Machine-learning estimates for materials that may not exist (not calculations).

Calculations on Ti2Pd on c-BN(110) with ML-r²SCAN with HSE06 band edges (remark: this method failed a lab check) yield a Schottky barrier Φn of 3.20 eV.

With ML-r²SCAN with HSE06 band edges, we obtain for a BeCu/O-terminated diamond(110) Schottky junction (remark: this method failed a lab check) a Schottky barrier Φn of 3.22 eV.

Calculations on a Nb3Ga2/AlGaSb2(110) Schottky junction with ML-r²SCAN with HSE06 band edges (remark: this method failed a lab check) yield a Schottky barrier Φn of 0.40 eV.

With ML-r²SCAN with HSE06 band edges, we obtain for a HfPd3/GaN(000-1) Schottky junction (remark: this method failed a lab check) a Schottky barrier Φn of 1.12 eV.

Calculations on a WNi4/diamond(111) Schottky junction with ML-r²SCAN with HSE06 band edges (remark: this method failed a lab check) yield a Schottky barrier Φn of 4.37 eV.

Calculations on NbGa3 on Ge(001) with ML-r²SCAN with HSE06 band edges (remark: this method failed a lab check) yield a Schottky barrier Φn of 0.54 eV.

With ML-r²SCAN with HSE06 band edges, we obtain for a MoN/β-Ga2O3(001) Schottky junction (remark: this method failed a lab check) a Schottky barrier Φn of 0.36 eV.

Calculations on an Y5Sn3/ZnO(10-10) Schottky junction with ML-r²SCAN with HSE06 band edges (remark: this method failed a lab check) yield a Schottky barrier Φn of -0.25 eV.

Calculations on a Hf2Ga3/H-terminated diamond(111) Schottky junction with ML-r²SCAN with HSE06 band edges (remark: this method failed a lab check) yield a Schottky barrier Φn of 4.83 eV.

Calculations on LaGe on InP(110) with ML-r²SCAN with HSE06 band edges (remark: this method failed a lab check) yield a Schottky barrier Φn of 0.17 eV.

Calculations on a Nb3Pt/4H-SiC(000-1) Schottky junction with ML-r²SCAN with HSE06 band edges (remark: this method failed a lab check) yield a Schottky barrier Φn of 1.12 eV.

With ML-r²SCAN with HSE06 band edges, we obtain for AuGa on BP(001) (remark: this method failed a lab check) a Schottky barrier Φn of 1.15 eV.

Calculations on MoRh3 on GaAs(001) with ML-r²SCAN with HSE06 band edges (remark: this method failed a lab check) yield a Schottky barrier Φn of 0.69 eV.

With ML-r²SCAN with HSE06 band edges, we obtain for YIr2 on β-Ga2O3(-201) (remark: this method failed a lab check) a Schottky barrier Φn of 0.01 eV.

Calculations on a MgCu2/ZnSe(110) Schottky junction with ML-r²SCAN with HSE06 band edges (remark: this method failed a lab check) yield a Schottky barrier Φn of 0.72 eV.

Calculations on a Sc2Pt/GaN(10-10) Schottky junction with ML-r²SCAN with HSE06 band edges (remark: this method failed a lab check) yield a Schottky barrier Φn of 0.81 eV.

Calculations on HfSi2 on Ge(111) with ML-r²SCAN with HSE06 band edges (remark: this method failed a lab check) yield a Schottky barrier Φn of 0.52 eV.

Calculations on a ScPd2Ga/GaN(10-10) Schottky junction with ML-r²SCAN with HSE06 band edges (remark: this method failed a lab check) yield a Schottky barrier Φn of 0.78 eV.

Calculations on ZrAl3 on GaAs(001) with ML-r²SCAN with HSE06 band edges (remark: this method failed a lab check) yield a Schottky barrier Φn of 0.47 eV.

With ML-r²SCAN with HSE06 band edges, we obtain for a ScRu/6H-SiC(0001) Schottky junction (remark: this method failed a lab check) a Schottky barrier Φn of 1.02 eV.

With ML-r²SCAN with HSE06 band edges, we obtain for ZrBi on ZnO(000-1) (remark: this method failed a lab check) a Schottky barrier Φn of -0.07 eV.

With ML-r²SCAN with HSE06 band edges, we obtain for a Ti2Pd3/β-Ga2O3(100) Schottky junction (remark: this method failed a lab check) a Schottky barrier Φn of 0.24 eV.

With ML-r²SCAN with HSE06 band edges, we obtain for YNi3 on InGaP2(110) (remark: this method failed a lab check) a Schottky barrier Φn of 0.69 eV.

Calculations on a WN/Si(111) Schottky junction with ML-r²SCAN with HSE06 band edges (remark: this method failed a lab check) yield a Schottky barrier Φn of 0.32 eV.

Calculations on a Cu2Sb/AlAs(001) Schottky junction with ML-r²SCAN with HSE06 band edges (remark: this method failed a lab check) yield a Schottky barrier Φn of 0.96 eV.

With ML-r²SCAN with HSE06 band edges, we obtain for a ZrVSi/β-Ga2O3(001) Schottky junction (remark: this method failed a lab check) a Schottky barrier Φn of -0.05 eV.

Calculations on a TaPt3/ZnO(000-1) Schottky junction with ML-r²SCAN with HSE06 band edges (remark: this method failed a lab check) yield a Schottky barrier Φn of 0.57 eV.

With ML-r²SCAN with HSE06 band edges, we obtain for a Pd/c-BN(001) Schottky junction (remark: this method failed a lab check) a Schottky barrier Φn of 3.58 eV.

With ML-r²SCAN with HSE06 band edges, we obtain for ScCu2Ga on Cd2SeTe(001) (remark: this method failed a lab check) a Schottky barrier Φn of -0.26 eV.

Calculations on a W/GaN(10-10) Schottky junction with ML-r²SCAN with HSE06 band edges (remark: this method failed a lab check) yield a Schottky barrier Φn of 0.82 eV.

With ML-r²SCAN with HSE06 band edges, we obtain for a HfH2/3C-SiC(001) Schottky junction (remark: this method failed a lab check) a Schottky barrier Φn of 0.42 eV.

Calculations on a HfC/β-Ga2O3(100) Schottky junction with ML-r²SCAN with HSE06 band edges (remark: this method failed a lab check) yield a Schottky barrier Φn of -0.02 eV.